Mn₂SnO₆ (No. 12) by ML-r2SCAN+U, with HSE06's ε∞ => ε(0) 14
Li₄CoTiO₆ (No. 5) by ML-r2SCAN, with PBEsol+U's ε∞ => ε(0) 23
Mn₃V₃C₂SF₁₅ (No. 123) by ML-r2SCAN+U and PBEsol+U => ε(0) 7
Tm₂Si₂O₇ (thulium disilicate) (No. 14) by ML-r²SCAN => ε(0) 9
K₂Cs₃FeO₄ (No. 142) by ML-r2SCAN+U and HSE06 => ε(0) 12
Be₃CuMo₃PtO₁₄ (No. 2) by ML-r2SCAN and HSE06 => ε(0) 9
MgZn₃S₄ (No. 69) by ML-r²SCAN => ε(0) 9
NiWO₄ (nickel tungstate) (No. 63) by ML-r2SCAN+U and HSE06 => ε(0) 7
Er₂HfSeS₄ (No. 62) by ML-r²SCAN => ε(0) 20
CrVO4-type iron vanadate by ML-PBEsol+U => ε(0) 17
SnBiSeSF (No. 12) by ML-HSE06+D3 => ε(0) 71
SbAsTe₃ (No. 12) by ML-r2SCAN+rVV10 => ε(0) 107